Compound, Space group, Case, Functional, Workfunction [eV]
Ta3CuC2S2 (0001) surface, R-3m, -, ML-DFT (r2SCAN), 3.83
TbPtZn (100) surface, Pnma, -, ML-DFT (r2SCAN), 2.78
Ti2Rh2Pt (314) surface, Cmcm, -, ML-r²SCAN+rVV10, 4.43
Li2Ta2Mo3Si2N10 (11-20) surface, R3m, -, ML-DFT (PBEsol), 4.35
Cu6RuZn, Fm-3m, (110) surface, ML-DFT (r2SCAN), 4.50
Lu6Al2SiC (311) surface, Fm-3m, -, ML-DFT (r2SCAN), 3.25
La6PtTe2 (10-10) surface, P-62m, -, ML-DFT (r2SCAN), 2.77
LaNi3In4 (110) surface, P4/mmm, -, ML-DFT (r2SCAN), 3.96